Task: estimate the ML-DFT-r2SCAN result for Ba3V5P12Ir3 (Cmce).
Answer: Drude plasma frequency 1.55 eV

Q: What does ML-DFT-r2SCAN give for Ra4Y2FeCoTe12(116) (I-42d)?
A: The surface formation energy is 0.38 J/m^2.

Q: What does ML-DFT-r2SCAN give for the amorphous SiO2/HfO2 interface modified by an oxide layer of 75 at.% P and 25 at.% Ag on a cation basis (remark: a learned potential made the glass; this method failed a lab check; the HfO2 is largely crystalline)?
A: The threshold voltage shift is -0.787 V.

Task: estimate the ML-DFT-r2SCAN result for Hf2ZrC (Immm).
Answer: electron-phonon resistivity at 300 K 32.5 uOhm cm